Surrogate-model predictions

Mo-terminated Mo3Si(110) with a W(110) overlayer / ML-estimated r²SCAN+rVV10 (remark: this method has passed no lab check, and failed one on pairs that react) / interfacial work of separation 5.19 J m-2
orthorhombic CaTi2O4(001)/tetragonal Ca2ZnN2(001) stack / ML-estimated r²SCAN+rVV10 (remark: this method failed a lab check: work of separation) / interfacial work of separation 1.28 J m-2
cubic MgS(100)/orthorhombic GeSe(100) stack / ML-estimated r²SCAN+rVV10 / interfacial work of separation 0.38 J m-2
α-Pt2Si(100)/hexagonal YB2(11-20) stack / ML-estimated r²SCAN+rVV10 / interfacial work of separation 3.87 J m-2
RhSi(110) with a Co(0001) overlayer / ML-estimated r²SCAN+rVV10 (remark: this method has passed no lab check, and failed one on pairs that react) / interfacial work of separation 3.38 J m-2
tetragonal KAlF4(001)/cubic MgS(100) stack / ML-estimated r²SCAN+rVV10 / interfacial work of separation 0.19 J m-2
CuPd(110) on YTaO4(010) (M′-fergusonite structure) / ML-estimated r²SCAN+rVV10 (remark: this method failed a lab check: a work of adhesion's change between two substrates) / interfacial work of separation 0.96 J m-2
fcc Pb(111)/tetragonal Ti2N(110) stack / ML-estimated r²SCAN+rVV10 / interfacial work of separation 2.72 J m-2
P-3m1 PtSe2(0001) on P63/mmc WSe2(0001) / ML-estimated r²SCAN+rVV10 (remark: this method failed a lab check: work of separation) / interfacial work of separation 0.33 J m-2
tetragonal WSi2(001)/trigonal BaMg2As2(10-11) stack / ML-estimated r²SCAN+rVV10 (remark: this method failed a lab check: work of separation) / interfacial work of separation 1.03 J m-2
hexagonal HfB2(0001)/monoclinic V2O5(001) stack / ML-estimated r²SCAN+rVV10 (remark: this method failed a lab check: work of separation) / interfacial work of separation 4.81 J m-2
cubic Li2S(110)/half-Heusler NbFeSb(110) stack / ML-estimated r²SCAN+rVV10 / interfacial work of separation 1.44 J m-2
orthorhombic Ti9Se2(010)/rhombohedral RbSmSe2(10-11) stack / ML-estimated r²SCAN+rVV10 (remark: this method failed a lab check: work of separation) / interfacial work of separation 0.96 J m-2
cubic Mo3Ge(111)/fcc Cu(110) stack / ML-estimated r²SCAN+rVV10 / interfacial work of separation 4.05 J m-2
I-42d AgInSe2(110) on P63/mmc WSe2(0001) / ML-estimated r²SCAN+rVV10 / interfacial work of separation 0.23 J m-2
corundum-type In2O3(01−12) with a Fe(110) overlayer / ML-estimated r²SCAN+rVV10 (remark: this method failed a lab check: a work of adhesion's change between two substrates) / interfacial work of separation 2.49 J m-2